## Nb (110) on a B-terminated aluminium diboride-type HfB2 (0001) substrate
ML-r2SCAN+rVV10 results
remark: this method failed a lab check
work of separation: 6.45 J/m²

## Tl (0001) on an andalusite-type Al2SiO5 (101) substrate
ML-r2SCAN+rVV10 results
remark: this method failed a lab check
work of separation: 0.39 J/m²

## La (111) on a ruthenium diboride-type RuB2 (210) substrate
ML-r2SCAN+rVV10 results
remark: this method failed a lab check
work of separation: 3.46 J/m²

## Y (0001) on a W-terminated tungsten carbide-type WC (0001) substrate
ML-r2SCAN+rVV10 results
remark: this method failed a lab check
work of separation: 3.27 J/m²

## NiAl (110) on a rutile-type ZnF2 (110) substrate
ML-r2SCAN+rVV10 results
remark: this method failed a lab check
work of separation: 0.74 J/m²

## Os (0001) on a TiO2 (101) (anatase type) substrate
ML-r2SCAN+rVV10 results
remark: this method failed a lab check
work of separation: 1.16 J/m²

## Cu (111) on a X1 oxyorthosilicate-type La2SiO5 (100) substrate
ML-r2SCAN+rVV10 results
remark: this method failed a lab check
work of separation: 0.91 J/m²

## V (110) on a γ-LiAlO2-type LiAlO2 (100) substrate
ML-r2SCAN+rVV10 results
remark: this method failed a lab check
work of separation: 1.12 J/m²